Output of a DFT surrogate.

ML-HSE06 with spin–orbit coupling gives the Si₁₋ₓGeₓ (x = 0.125)/Mn heterojunction grown on Ge(001) (remark: this method failed a lab check) an electron barrier from the first layer into the second of 0.61 eV.